Machine-learning estimates, not calculations

Formula & Method & Remark & Work of separation [J/m²] \\
\hline
P-6m2 WC(11-20) on Cmc21 Si2N2O(010) & ML-r2SCAN+rVV10 & this method failed a lab check: work of separation & 3.8 \\
P6/mmm BaAg₅(0001)/Fm-3m ThSe(100) & ML-r2SCAN+rVV10 & - & 1.1 \\
Pm-3n Mo₃Ge(100)/Fm-3m NbN(100) & ML-r2SCAN+rVV10 & - & 3.1 \\
F-43m ZnSe(110)/Fm-3m K₂SnCl₆(110) & ML-r2SCAN+rVV10 & - & 0.2 \\
Fddd Sc2Se3(001) on C2/m As2Te3(100) & ML-r2SCAN+rVV10 & - & 0.3 \\
CuPd(110)/TaN-terminated TaN(0001) (ε-TaN type) interface & ML-r2SCAN+rVV10 & this method has passed no lab check, and failed one on pairs that react & 2.3 \\
Ibam Ba₂ZnSb₂(010)/P-3m1 SrMg₂N₂(10-11) & ML-r2SCAN+rVV10 & - & 0.5 \\
Pnma Ir₃Si₄(100)/P4/nmm ZrSiSe(001) & ML-r2SCAN+rVV10 & - & 0.9 \\
Pm-3m PrHg(110)/F-43m AlSb(110) & ML-r2SCAN+rVV10 & this method failed a lab check: work of separation & 1.4 \\